Q: What does ML-r2SCAN+U give for SrLaSc2O6 [P-1]?
A: The smallest intraband plasma frequency is 0.96 eV.

Task: estimate the ML-r²SCAN result for Y3RhIr2Ga2Sn [Amm2].
Answer: smallest intraband plasma frequency 2.53 eV

Q: What does ML-r²SCAN give for ScPdAl [Cmcm]?
A: The smallest intraband plasma frequency is 3.38 eV.

Task: estimate the ML-r²SCAN result for HRhRu2 [Amm2].
Answer: smallest intraband plasma frequency 4.74 eV